Learned estimates of DFT results for known or invented materials (not first-principles results).

* GaN2SW4 in P-6m2, No. 187: ML-r²SCAN G 107 GPa